Wherever a method is named below, the value is a machine-learned estimate of what it would give, not a calculation or measurement. Some random noise has been added.

The ML-estimated HSE06 result for the total vacancy-dopant binding energy of the dopant-decorated vacancy Te2BeV in Si (Fd-3m) (remark: all defects neutral) is 7.6 eV.
For N on a host lattice site at the interface that Si(111) forms with Ti3Rh5 (remark: an idealized interface), ML-estimated r2SCAN gives the interfacial dopant segregation energy as -1.86 eV.
The interfacial segregation energy obtained with ML-estimated r2SCAN for a single As atom replacing Si at the boundary between SiGe(110) and a film of Mo3Si (remark: an idealized interface) is -0.95 eV.
For one S atom in place of a host Si atom as a nearest neighbour of substitutional Na on the Ge site in SiGe, ordered as zinc blende (the real alloy is random), we find the ML-estimated HSE06 pair dissociation energy (energy needed to split the neutral pair into isolated neutral defects) to be 3.05 eV.
In the ML-estimated r2SCAN description of an extra Co atom between lattice sites where PtGe2 meets Si(001) (remark: an idealized interface), the interface segregation energy (lowest-energy interface site minus semiconductor bulk site) is -1.9 eV.
Question: For the RuAl(110)/MnP-type NiGe(011) stack with 8.4e14 B atoms per square centimetre between the layers (remark: not checked against measurements), what is the film-substrate work of separation (including relaxation, with the impurity remaining on the surface where it is more stable) in ML-estimated r2SCAN? Answer: 2.5 J/m2.
System: the Ti(0001)/Ga-ended 211 MAX-type Ti2GaC(0001) stack with 5.3 atoms/nm² of B between the layers (remark: this method has passed no lab check, and failed one on pairs that react); functional: ML-estimated r2SCAN+rVV10; interfacial work of separation (both surfaces relaxed, impurity retained by the one that binds it more strongly): about 3.7 J/m2.
Within ML-estimated HSE06, the pairwise binding energy for the nearest-neighbour configuration of a single Be atom replacing Ti and an extra Mo atom between lattice sites in anatase TiO2 (remark: all defects neutral) comes to 4.94 eV.
The ML-estimated r2SCAN functional places the segregation energy per dopant atom for Bi occupying one Ge site at the interface of Ge(001) with an overlayer of amorphous TiZrO4 (remark: an idealized interface; a learned potential made the glass) at -0.2 eV.
For the nearest-neighbour configuration of substitutional N on the Si site and substitutional Zr on the Si site in silicon, the binding energy (separated minus paired, all defects neutral) at the ML-estimated HSE06 level of theory is 2.44 eV.
With exchange and correlation described by ML-estimated r2SCAN, the bulk-to-interface transfer energy (dopant energy at the best interface site minus that in the semiconductor) for one Se atom in place of a host Si atom where Pd (fcc) meets Si(001) (remark: an idealized interface) is about -2.0 eV.
ML-estimated HSE06 defect-defect binding energy for a defect pair in zinc-blende BAs with the S_As substitutional defect next to an extra Ta atom between lattice sites (remark: all defects neutral): 1.0 eV.
In the case of the Pb(111)/scheelite-type HfGeO4(112) stack with an amount of Cl equivalent to 1.88 ML between the layers (remark: this method failed a lab check: a work of adhesion's change between two substrates), the relaxed interfacial work of separation from ML-estimated r2SCAN+rVV10 is 0.9 J/m².
In this work, the segregation energy per atom (most stable interface position minus a position inside the semiconductor) for As substituting for Si in the interfacial region of Pt3Si/SiGe(110) (remark: an idealized interface) at the ML-estimated r2SCAN level is -1.1 eV.
This section concerns substitutional Al on the Si site and a single Co interstitial side by side in SiGe, ordered as zinc blende (the real alloy is random) (remark: all defects neutral), whose defect-defect binding energy in ML-estimated HSE06 is about 1.0 eV.
